- Sr₂TiSnN₄ (strontium titanium tin nitride) [P31m], (2-1-11) face: ML-r2SCAN+rVV10 VBM depth below vacuum 3.28 eV
- RbYMo2O8 [P-3m1], (21-30) surface: ML-DFT (r2SCAN) VBM depth below vacuum 7.63 eV
- YZrF₇ (yttrium zirconium fluoride) [P2₁], (012) face: ML-DFT (r2SCAN) VBM depth below vacuum 9.65 eV
- RbLaVO4 [P4/nmm], (001) surface: ML-DFT (r2SCAN) VBM depth below vacuum 1.45 eV
- Cr₃KSi₂O₉(10-10) surface [P6₃/mmc]: ML-DFT (r2SCAN) VBM depth below vacuum 4.47 eV
- Al₅P₃Se₃(301) surface [P-42₁m]: ML-r2SCAN+rVV10 VBM depth below vacuum 5.90 eV
- cadmium thioaluminate(112) surface [I-4]: ML-r2SCAN+rVV10 VBM depth below vacuum 6.53 eV
- Al₂MnHg₃S₂Cl₆(10-1) surface [P-1]: ML-DFT (r2SCAN) VBM depth below vacuum 6.00 eV
- Al₆TeO₁₂(201) surface [C2/m]: ML-DFT (r2SCAN) VBM depth below vacuum 7.69 eV
- BaCaGeW2O10 [R-3m], (01-12) surface: ML-r2SCAN+U VBM depth below vacuum 7.34 eV
- NdK₃As₂S₈(11-3) surface [C2/c]: ML-r2SCAN+rVV10 (remark: 4f levels left out) VBM depth below vacuum 5.14 eV
- HgPdO₃ (mercury palladium oxide) [R-3], (10-11) face: ML-r2SCAN+rVV10 VBM depth below vacuum 6.28 eV
- RbKZn2As2 [P-3m1], (11-20) surface: ML-r2SCAN+rVV10 VBM depth below vacuum 3.76 eV
- CaLa2HfO6 [P21/c], (10-2) surface: ML-DFT (r2SCAN) VBM depth below vacuum 4.87 eV
- GaSiO₃(10-11) surface [P-31m]: ML-DFT (r2SCAN) VBM depth below vacuum 7.10 eV
- ordered inverse spinel magnesium gallate(110) surface [P4₁22]: ML-DFT (r2SCAN) VBM depth below vacuum 6.42 eV
- Sr₃Mg₈CoP₈O₃₂(011) surface [P-1]: ML-DFT (r2SCAN) VBM depth below vacuum 5.25 eV
- Na₃NbTe₄ (sodium niobium telluride) [P-42₁c], (101) face: ML-r2SCAN+rVV10 VBM depth below vacuum 4.59 eV
- MgAu₂O₄ (magnesium gold oxide) [P2₁/c], (011) face: ML-r2SCAN+U VBM depth below vacuum 6.41 eV
- In₆Si₃Ni₂O₁₇(011) surface [Cccm]: ML-DFT (r2SCAN) VBM depth below vacuum 6.21 eV
- Na2BaMgI6 [R3], (10-17) surface: ML-DFT (r2SCAN) VBM depth below vacuum 6.32 eV
- magnesium hafnate(211) surface [Pnma]: ML-DFT (r2SCAN) VBM depth below vacuum 6.64 eV
- PrBa₂SbO₆(11-2) surface [P2₁/c]: ML-DFT (r2SCAN) (remark: 4f levels left out) VBM depth below vacuum 5.35 eV
- Cu2ZnIn2S5 [Cm], (001) surface: ML-DFT (r2SCAN) VBM depth below vacuum 4.94 eV